Estimated by a model fitted to DFT

C on Hf's site next to Lu on Hf's site in monoclinic HfO2 (P21/c) was studied in ML-estimated HSE06 hybrid DFT, where its binding energy of the complex (positive = bound) for neutral defects equals 1.08 eV.
Within estimated HSE06 hybrid DFT, Ta on Mo's site next to Ta on Mo's site in 2H-MoS2 (P63/mmc) is found to have a binding energy of the complex (positive = bound) for Ta_Mo^1- + Ta_Mo^1- + h⁺ → (Ta_Mo-Ta_Mo)^1- of -0.18 eV.
A zirconium–sodium defect pair (Zr_La–Na_i) in hexagonal La2O3 was studied in surrogate HSE06 hybrid DFT, where its binding energy of the complex (positive = bound) for Fermi level at the conduction band minimum equals 0.35 eV.
Interstitial vanadium diffusion in ordered zinc-blende SiGe (3+ charge state) was studied in estimated HSE06 hybrid DFT, where its migration barrier equals 1.36 eV.
Within ML-estimated HSE06 hybrid DFT, a zinc–oxygen defect pair (Zn_Hf–O_i) in monoclinic HfZrO4 (#7) (ordered alloy) is found to have a binding energy of the complex (positive = bound) for neutral defects of 1.48 eV.
A phosphorus–hydrogen defect pair (P_Ga–H_i) in CuAu-I ordered InGaAs2 (ordered alloy) was studied in surrogate HSE06 hybrid DFT, where its binding energy of the complex (positive = bound) for P_Ga^0 + H_i^1+ → (P_Ga-H_i)^1+ equals 0.97 eV.
A nitrogen–hydrogen defect pair (N_Te–H_i) in CdTe was studied in ML-predicted HSE06 hybrid DFT, where its binding energy of the complex (positive = bound) for Fermi level at the valence band maximum equals 1.75 eV.
Within surrogate HSE06 hybrid DFT, Ge on Si's site next to interstitial Cr in alpha-quartz SiO2 (P3221) is found to have a binding energy of the complex (positive = bound) for Fermi level in the middle of the gap of 0.24 eV.
Ba on B's site next to interstitial F in h-BN (P63/mmc) was studied in surrogate HSE06 hybrid DFT, where its binding energy of the complex (positive = bound) for Ba_B^0 + F_i^1- → (Ba_B-F_i)^1- equals 1.99 eV.
A lanthanum–oxygen defect pair (La_Ga–O_i) in beta-Ga2O3 (#12) was studied in surrogate HSE06 hybrid DFT (remark: shallow levels aren't counted), where its (0/2-) charge transition level above the VBM equals 3.03 eV.
B migration by the interstitial mechanism in LaAlO3 (R-3c) (rhombohedral, charge +1) was studied in ML-predicted r2SCAN meta-GGA, where its migration barrier equals 1.56 eV.
Within ML-HSE06 hybrid DFT, Ge on Si's site next to P on Si's site in β-Si3N4 (P63/m) is found to have a binding energy of the complex (positive = bound) for Ge_Si^2- + P_Si^3- → (Ge_Si-P_Si)^5- of -1.52 eV.
A gallium–sulfur defect pair (GaAl–SO) in alpha-Al2O3 (#167) was studied in ML-predicted HSE06 hybrid DFT (remark: shallow levels aren't counted), where its (0/2-) charge transition level above the VBM equals 7.25 eV.
Within ML-HSE06 hybrid DFT, Al on Si's site next to Lu on Si's site in 4H-SiC (P63mc) is found to have a binding energy of the complex (positive = bound) for Al_Si^1- + Lu_Si^0 → (Al_Si-Lu_Si)^1- of 0.19 eV.
Within estimated HSE06 hybrid DFT, a carbon–iron defect pair (C_i–Fe_i) in cubic C (#227) is found to have a binding energy of the complex (positive = bound) for C_i^1+ + Fe_i^1+ → (C_i-Fe_i)^2+ of 2.53 eV.
A chromium–iron defect pair (Cr_i–Fe_i) in 2H-WS2 (#194) was studied in ML-estimated HSE06 hybrid DFT, where its binding energy of the complex (positive = bound) for Cr_i^1+ + Fe_i^0 → (Cr_i-Fe_i)^1+ equals 0.45 eV.